Surrogate-model predictions

hexagonal V2AlC(0001) deposited on cubic ScAs(100) | surrogate r²SCAN+rVV10 | work of separation: 3.04 J/m²
Fm-3m ThN(100) on Pm-3m SrHg(110) | surrogate r²SCAN+rVV10 | work of separation: 1.19 J/m²
Fd-3m MgCu2(111) on F-43m InP(100) | surrogate r²SCAN+rVV10 (remark: this method failed a lab check: work of separation) | work of separation: 2.27 J/m²
cubic ZnTe(110) deposited on rhombohedral B(10-11) | surrogate r²SCAN+rVV10 | work of separation: 1.66 J/m²
B1 LiF(100) deposited on tetragonal PbTiO3(100) | surrogate r²SCAN+rVV10 | work of separation: 1.31 J/m²
Cu3Au-type HfIr3(100) deposited on cubic K2Pt(111) | surrogate r²SCAN+rVV10 (remark: this method failed a lab check: work of separation) | work of separation: 1.67 J/m²
B2 SmRh(110) deposited on cubic RhSi(110) | surrogate r²SCAN+rVV10 | work of separation: 3.21 J/m²
cubic LaMg(100) deposited on hexagonal Hf5Ge3(0001) | surrogate r²SCAN+rVV10 | work of separation: 2.33 J/m²
orthorhombic Nb5B6(010) deposited on TiSi2(001) (Cmcm) | surrogate r²SCAN+rVV10 | work of separation: 4.04 J/m²
orthorhombic ScGe2(021) deposited on orthorhombic SrZrO3(001) | surrogate r²SCAN+rVV10 (remark: this method failed a lab check: work of separation) | work of separation: 1.13 J/m²
orthorhombic ZrGe2(001) deposited on orthorhombic ZnAs(010) | surrogate r²SCAN+rVV10 (remark: this method failed a lab check: work of separation) | work of separation: 1.33 J/m²
Fd-3m ScNi2(110) on I4/mmm NbGa3(101) | surrogate r²SCAN+rVV10 | work of separation: 3.67 J/m²
P63/mmc Nb4AlC3(0001) on Pna21 BiInO3(100) | surrogate r²SCAN+rVV10 (remark: this method failed a lab check: work of separation) | work of separation: 3.3 J/m²
Cmcm ZrSi(010) on P63/mmc PtSn(10-10) | surrogate r²SCAN+rVV10 | work of separation: 1.69 J/m²
cubic TiW(100) [bcc (100)] deposited on orthorhombic PtO2(010) | surrogate r²SCAN+rVV10 (remark: this method failed a lab check: work of separation) | work of separation: 5.83 J/m²
cubic YIr2(110) deposited on face-centered cubic Pd(110) | surrogate r²SCAN+rVV10 | work of separation: 4.81 J/m²